amorphous Al₀.₆₃Si₀.₂₉La₀.₀₈OxNy (N/(N+O) = 0.35) / ML-r2SCAN meta-GGA (remark: a learned potential made the glass) / formation energy -2.41 eV/atom
amorphous Si₀.₈₆Sr₀.₁Mg₀.₀₄O₁.₈₆ / ML-r2SCAN meta-GGA (remark: a learned potential made the glass) / formation energy -2.96 eV/atom
amorphous S₈₃Si₁₄Sn₃ / ML-r2SCAN+D3 (remark: a learned potential made the glass) / formation energy -0.24 eV/atom
amorphous As₉S₇₅Se₁₆ / ML-r2SCAN+D3 (remark: a learned potential made the glass) / formation energy 0.04 eV/atom
amorphous Hf₀.₄₂Si₀.₂₉Sc₀.₂₉OxNy (N/(N+O) = 0.12) / ML-r2SCAN meta-GGA (remark: a learned potential made the glass) / formation energy -2.98 eV/atom
amorphous La₀.₆₂Ti₀.₂₁Si₀.₁Sc₀.₀₇O₁.₆₅₅ / ML-r2SCAN meta-GGA (remark: a learned potential made the glass) / formation energy -3.44 eV/atom
amorphous Al₀.₅₅Y₀.₂₃La₀.₂₂O₁.₅ / ML-r2SCAN meta-GGA (remark: a learned potential made the glass) / formation energy -3.40 eV/atom
amorphous Ge₀.₈₈Ti₀.₀₈Sc₀.₀₄O₁.₉₈ / ML-r2SCAN meta-GGA (remark: a learned potential made the glass) / formation energy -2.21 eV/atom
amorphous Y₀.₃₉Al₀.₃₇Si₀.₁₉Ti₀.₀₅O₁.₆₂ / ML-r2SCAN meta-GGA (remark: a learned potential made the glass) / formation energy -3.37 eV/atom
amorphous As₃₄S₅₂Se₆Si₈ / ML-r2SCAN+D3 (remark: a learned potential made the glass) / formation energy -0.18 eV/atom
amorphous Al49Sr34Si17 oxide / ML-r2SCAN meta-GGA (remark: a learned potential made the glass) / formation energy -3.18 eV/atom
amorphous GeOxNy (N/(N+O) = 0.37) / ML-r2SCAN meta-GGA (remark: a learned potential made the glass) / formation energy -1.46 eV/atom
amorphous GaOxNy (N/(N+O) = 0.17) / ML-r2SCAN meta-GGA (remark: a learned potential made the glass) / formation energy -1.95 eV/atom
amorphous Si₀.₈₅Sc₀.₁₅O₁.₉₂₅ / ML-r2SCAN meta-GGA (remark: a learned potential made the glass) / formation energy -3.00 eV/atom
amorphous Si₀.₇₁La₀.₂₄Sc₀.₀₅OxNy (N/(N+O) = 0.31) / ML-r2SCAN meta-GGA (remark: a learned potential made the glass) / formation energy -2.53 eV/atom
amorphous Ge30Si4Se66 / ML-r2SCAN+D3 (remark: a learned potential made the glass) / formation energy -0.20 eV/atom
amorphous Ti41Si37Ta22 oxynitride with 27% N / ML-r2SCAN meta-GGA (remark: a learned potential made the glass) / formation energy -2.37 eV/atom
amorphous Ga₈Se₇₇Si₁₅ / ML-r2SCAN+D3 (remark: a learned potential made the glass) / formation energy -0.25 eV/atom
amorphous Si69La22Sr9 oxide / ML-r2SCAN meta-GGA (remark: a learned potential made the glass) / formation energy -3.15 eV/atom
amorphous As₁₇Ga₁₁Se₄₁Te₃₁ / ML-r2SCAN+D3 (remark: a learned potential made the glass) / formation energy -0.11 eV/atom
amorphous La59As41 oxynitride with 30% N / ML-r2SCAN meta-GGA (remark: a learned potential made the glass) / formation energy -2.42 eV/atom
amorphous Ti52Si48 oxynitride with 26% N / ML-r2SCAN meta-GGA (remark: a learned potential made the glass) / formation energy -2.40 eV/atom
amorphous Al₀.₆₈Ta₀.₂Si₀.₀₇Ti₀.₀₅O₁.₇₆ / ML-r2SCAN meta-GGA (remark: a learned potential made the glass) / formation energy -3.07 eV/atom
amorphous As₄₃Sb₁₁Se₄₆ / ML-r2SCAN+D3 (remark: a learned potential made the glass) / formation energy -0.01 eV/atom
amorphous Ga₁₆Ge₇Sb₆Se₇₁ / ML-r2SCAN+D3 (remark: a learned potential made the glass) / formation energy -0.27 eV/atom
amorphous Al₀.₅₄Si₀.₄La₀.₀₆OxNy (N/(N+O) = 0.23) / ML-r2SCAN meta-GGA (remark: a learned potential made the glass) / formation energy -2.60 eV/atom
amorphous Sr60Si35Ta5 oxynitride with 34% N / ML-r2SCAN meta-GGA (remark: a learned potential made the glass) / formation energy -2.44 eV/atom
amorphous Si₀.₆₉Y₀.₂₄Ti₀.₀₇OxNy (N/(N+O) = 0.08) / ML-r2SCAN meta-GGA (remark: a learned potential made the glass) / formation energy -2.97 eV/atom
amorphous As₁₇Sb₆Se₆Te₇₁ / ML-r2SCAN+D3 (remark: a learned potential made the glass) / formation energy 0.10 eV/atom
amorphous Sr₀.₅₃Si₀.₄₇OxNy (N/(N+O) = 0.06) / ML-r2SCAN meta-GGA (remark: a learned potential made the glass) / formation energy -3.05 eV/atom
amorphous La67Si17Al16 oxide / ML-r2SCAN meta-GGA (remark: a learned potential made the glass) / formation energy -3.47 eV/atom
amorphous Si₀.₄₅Al₀.₃₉Sr₀.₁₆OxNy (N/(N+O) = 0.15) / ML-r2SCAN meta-GGA (remark: a learned potential made the glass) / formation energy -2.78 eV/atom